Properties predicted by machine learning for materials that may not exist (not first-principles results)

orthorhombic Cr-Li-Hf compound Cr5LiHf6 (Immm)
functional: ML-r2SCAN meta-GGA
plasma frequency: 2.43 eV

tetragonal iron rhenium silicide Fe6Re2Si (P4/mmm)
functional: ML-r2SCAN meta-GGA
plasma frequency: 3.27 eV

tetragonal Ca-Ag-Sn compound Ca2Ag2Sn (P4/mbm)
functional: ML-r2SCAN meta-GGA
plasma frequency: 4.42 eV

Ru2CoSn (Fm-3m)
functional: ML-r2SCAN meta-GGA
plasma frequency: 4.70 eV

tetragonal Rh2Ni2CoGa3Zn (P4/mmm)
functional: ML-r2SCAN meta-GGA
plasma frequency: 3.86 eV

La2Ag2Al (C2/m)
functional: ML-r2SCAN meta-GGA
plasma frequency: 2.47 eV

La5Y3Al2Ag5 (Pmmm)
functional: ML-r2SCAN meta-GGA
plasma frequency: 2.32 eV

monoclinic Y-Rh-Ag compound Y2RhAg (P21/m)
functional: ML-r2SCAN meta-GGA
plasma frequency: 3.71 eV

tetragonal lanthanum yttrium silicide La2YSi2 (P4/mbm)
functional: ML-r2SCAN meta-GGA
plasma frequency: 2.19 eV

monoclinic manganese rhodium sulfide Mn2RhS4 (C2/m)
functional: ML-r2SCAN meta-GGA
plasma frequency: 1.82 eV

orthorhombic cesium indium bromide Cs2In2Br5 (Ima2)
functional: ML-r²SCAN+rVV10
plasma frequency: 1.83 eV

orthorhombic Ag6IBrCl6 (Cmmm)
functional: ML-r²SCAN+rVV10
plasma frequency: 2.13 eV

monoclinic Sr-Y-Ag-Rh compound Sr5Y5Ag8Rh2 (C2/c)
functional: ML-r2SCAN meta-GGA
plasma frequency: 2.30 eV

monoclinic Fe-Pd-Au compound Fe2Pd4Au3 (C2/m)
functional: ML-r2SCAN meta-GGA
plasma frequency: 5.06 eV

cubic Th-Ti-V-Ga compound ThTi3V6Ga8 (Pm-3m)
functional: ML-r2SCAN meta-GGA
plasma frequency: 1.92 eV

cubic lead bismuth telluride Pb7BiTe8 (Fm-3m)
functional: ML-r2SCAN meta-GGA
plasma frequency: 2.57 eV

rhombohedral SnAlSbO (R3m)
functional: ML-r²SCAN+rVV10
plasma frequency: 3.91 eV

rhombohedral Ti-Fe-Zn compound TiFe2Zn (R3m)
functional: ML-r2SCAN meta-GGA
plasma frequency: 3.80 eV

tetragonal Mn-Cu-Pd compound Mn2CuPd (P4mm)
functional: ML-r2SCAN meta-GGA
plasma frequency: 3.95 eV

tetragonal BiSc10Te8P2 (I4mm)
functional: ML-r²SCAN+rVV10
plasma frequency: 2.59 eV

Y3RhPd2 (P4/mmm)
functional: ML-r2SCAN meta-GGA
plasma frequency: 5.53 eV

monoclinic Al-Ni-Cu compound Al3NiCu (P21/m)
functional: ML-r2SCAN meta-GGA
plasma frequency: 5.74 eV

Ti6Ir5Pt (P-1)
functional: ML-r2SCAN meta-GGA
plasma frequency: 3.13 eV

Y3Os8B6 (Fmmm)
functional: ML-r2SCAN meta-GGA
plasma frequency: 2.86 eV